Compound & Symmetry & Case & Method & Remark & Donor level (+/0) above E$_{v}$ [eV] \\
\hline
KSr$_{2}$Li$_{3}$Si$_{2}$O$_{8}$ & P$\bar{1}$, No. 2 & Li antisite on the Si site (LiSi) & ML-r2SCAN with HSE06 band edges & further charges may be stable & 1.30 \\
Cu$_{2}$Ge$_{2}$O$_{5}$ & Cc, No. 9 & S dopant on a Ge site (SGe) & ML-r2SCAN with HSE06 band edges & further charges may be stable & 0.61 \\
MgAlSiN$_{3}$ & Cc, No. 9 & vacant N site (VN) & ML-r2SCAN with HSE06 band edges & further charges may be stable & 4.06 \\
BaPtC$_{3}$ & C2/m, No. 12 & P dopant on a C site (PC) & ML-HSE06 & further charges may be stable & 0.95 \\
ZnSn$_{2}$O$_{5}$ & Cmcm, No. 63 & Sb dopant on a Sn site (SbSn) & ML-HSE06 & further charges may be stable & 2.76 \\
tungsten(IV) telluride (WTe$_{2}$) & P6$_{3}$/mmc, No. 194 & Sb dopant on a Te site (SbTe) & ML-HSE06 & further charges may be stable & 0.02 \\
Ca$_{7}$Ta$_{8}$O$_{27}$ & R3m, No. 160 & O self-interstitial ($\mathrm{O_{i}}$) & ML-r2SCAN with HSE06 band edges & further charges may be stable & 1.14 \\
Cs$_{2}$RbCo(CN)$_{6}$ & P2$_{1}$/c, No. 14 & Rb antisite on the Co site (RbCo) & ML-HSE06 & further charges may be stable & 2.34 \\
Ca$_{5}$Ga$_{2}$Sb$_{6}$ & Pbam, No. 55 & Te dopant on a Sb site (TeSb) & ML-HSE06 & further charges may be stable & 0.38 \\
BaPt$_{2}$P$_{3}$ & P2$_{1}$/c, No. 14 & H interstitial ($\mathrm{H_{i}}$) & ML-r2SCAN with HSE06 band edges & further charges may be stable & 0.43 \\
Rb2Li14Pb3O14 & Immm & Zn on Li's site & ML-r2SCAN with HSE06 band edges & further charges may be stable & 2.99 \\
Cu$_{2}$CdSiSeS$_{3}$ & Cm, No. 8 & In dopant on a Cd site (InCd) & ML-r2SCAN with HSE06 band edges & further charges may be stable & 1.63 \\